Machine-learning estimates, not calculations

SiC, vacancy-assisted Co on C sites (with V_C) [-1], 4H by surrogate HSE06 => migration energy 4.18 eV